In₂NbO₅ (Pnma, No. 62) by ML-DFT-r2SCAN -> volume-specific absorption cross-section σ_abs/V of a small sphere in H₂O (400–700 nm) 3.98 μm²/μm³